Approximate values from a learned model for possibly hypothetical materials (not first-principles results):

formula	space group	system	theory	result
Ti4KN5	R-3m	(0001) surface	ML-DFT-r2SCAN	work function 2.53 eV
Cu8P	I4/mmm	(301) surface	ML-RPBE	nitrogen adsorption energy calculated with the RPBE functional 1.07 eV
CdIr2S4	Fd-3m	-	ML-DD-RSH-CAM with spin-orbit coupling	predicted electronic band gap 2.20 eV
SrCa4Ga2	I4/m	Ga and Ca on each other's sites, charge: 0	ML-DFT-r2SCAN	defect formation energy E_form of a closely spaced antisite pair 1.99 eV